Estimates, from a fitted model

Columns: ML-estimated atomic volume [Å³ per atom]; ML-estimated formation enthalpy [eV/atom]
Br3 N1 Pr2 = 26.9 -2.15
Rb3SiTe3 = 40.3 -0.99
Au3 Cl1 F2 O6 (P2$_1$2$_1$2$_1$) = 15.02 -0.33
B1 Cs4 F3 S4 (P2$_1$/c) = 28.0 -1.91
Pd3 Pt1 = 14.79 -0.03
Nd2 O5 P1 = 13.68 -3.53
Dy2 O7 Pt2 = 11.98 -2.24
O9 Ru2 Sr3 Zr1 = 12.74 -2.60
Hf3 Ni1 S6 = 19.19 -1.58
Br1 H1 I1 O2 Si3 = 22.3 -1.09
Ag2PClO3 = 15.11 -1.45
Ibca EuO8PRb2Te = 15.86 -2.42
Fm-3m Pr21Co8Sb7C12 = 21.5 -0.64
Al1 I3 Li1 = 34.0 -0.98
palladium sulfite = 14.83 -1.03
F4Li2OSe = 12.47 -2.30
B2 Er1 Sb2 = 18.68 -0.34
Ba1 Ho2 O5 Pt1 = 13.93 -3.01
Al$_{1.2}$Ga$_{0.8}$O$_3$ = 9.20 -3.00
P2$_1$/c ZrAs$_2$H$_{18}$C$_6$Br$_4$ = 13.21 -0.28
As1 Li2 Na1 O4 = 11.47 -2.13
Ba3Nb2CuO9 = 13.63 -2.93
Cd4 Cl2 H6 N2 O1 V1 (P$\bar{1}$) = 14.19 -0.61
Ag1 Al6 Cl6 = 22.9 -1.04
P2$_1$/c SiAu$_2$H$_6$C$_4$N$_2$F$_6$ = 12.69 -0.91
Ho5 O13 Ti3 = 13.28 -3.72
Ba1 Fe2 O11 Ru4 = 11.35 -1.56
Ni3 Ta2 V8 = 13.72 -0.17
As2 Ca1 Cu2 K8 O12 = 17.21 -1.82
Cu1 Mn1 N1 = 11.55 -0.18
Fe1 Na1 O5 Sc1 Ti1 = 11.45 -2.83
Ag2 Cs1 O4 P1 = 16.40 -1.68